Approximate values from a learned model for materials that may not exist.

Ga1 Sb1 [P63mc, No. 186], (10-10)-oriented surface by ML-DFT-r2SCAN => ionization energy 4.64 eV
Mo2N contact on GaSb (001) by ML-DFT-r2SCAN => interface energy 0.97 J/m²
P63/mmc YCuO2(10-10) on P21 Te2O5(100) by ML-r²SCAN+rVV10 (remark: this method failed a lab check) => work of separation 1.27 J/m²
Y2C (0001)/ScGe2 (010) interface by ML-r²SCAN+rVV10 (remark: this method failed a lab check) => work of separation 3.52 J/m²